Surrogate-model predictions

tetragonal Pd4S(110)/hexagonal WC(10-10) by estimated r2SCAN+rVV10 → separation work 3.53 J/m2